- Li₄Ca₂ThSb₄ in P321, trigonal: ML-r2SCAN + spin-orbit coupling conduction spin splitting coefficient α 0.1111 eV Å